Machine-learning estimates, not calculations

[estimated HSE06] zinc-blende InP, boron substituting for indium paired with carbon in place of one phosphorus atom (remark: shallow levels aren't counted): (+2/-1) level measured from the valence band maximum = 0.04 eV
[estimated r2SCAN] ZrO2 in P21/c, iodine hopping via vacancies, monoclinic, on O's site, paired with a vacancy of O, charge +3: rate-limiting migration barrier = 2.36 eV
[ML-predicted HSE06] monoclinic HfO2, tantalum atom occupying a hafnium site next to tungsten at a hafnium site (remark: shallow levels aren't counted): E_C − ε(-1/-2) = 0.35 eV
[surrogate r2SCAN] GaN in P63mc, vacancy-assisted P on N sites (with V_N) carrying total charge +3, wurtzite: migration energy = 3.06 eV
[ML-estimated r2SCAN] GaSb in F-43m, Ta substituting Ga and migrating via a Ga vacancy in the -3 charge state, zinc-blende: hopping barrier for long-range diffusion = 1.98 eV
[estimated HSE06] beta-Ga2O3 in C2/m, nearest-neighbor pair of Ta in place of one Ga atom and Al in place of one Ga atom (remark: shallow levels aren't counted): transition level for +1/0 relative to the VBM = 3.85 eV
[ML-estimated HSE06] Hf0.5Zr0.5O2 in hafnia's polar orthorhombic form, with Hf and Zr in alternate (001) planes, one Na atom in an interstitial position directly beside the Sc_Zr substitutional defect: binding energy for all-neutral constituents = 5.02 eV
[surrogate HSE06] rutile TiO2, diffusing Ga interstitials in charge state +1: migration barrier = 0.81 eV
[surrogate HSE06] Si2N2O in Cmc21, P on Si's site next to S on O's site (remark: shallow levels aren't counted): thermodynamic -1/-3 level above the valence band = 5.99 eV
[ML-estimated HSE06] bixbyite Sc2O3, Al_Sc-La_Sc pair: fixed-charge binding energy (q = +1) = 0.58 eV
[ML-predicted r2SCAN] SiO2 in P3221, mobile interstitial Pd with charge +2, α-quartz: kinetic barrier to long-range diffusion = 0.54 eV
[surrogate HSE06] quartz-type GeO2, Mo atom occupying a Ge site paired with a K_i interstitial: binding energy (positive if they attract) (Mo_Ge(+2) + K_i(+1) → Mo_Ge–K_i(+3)) = -0.98 eV
[ML-estimated r2SCAN] MgO in Fm-3m, Sr_int, q = +2, rock-salt: migration barrier = 2.24 eV
[ML-estimated HSE06] zinc-blende GaP in F-43m, Ca substituting for Ga directly beside the C_P substitutional defect (remark: shallow levels aren't counted): ε(-1/-2) referenced to the valence band edge = 0.49 eV
[surrogate HSE06] diamond cubic Si, Cl_i defect with substitutional Au on the Si site as its nearest neighbour: charge-neutral pair binding energy = 1.64 eV
[surrogate HSE06] β-Si3N4, B on Si's site next to interstitial Li: complex binding energy for total charge +1 = 0.47 eV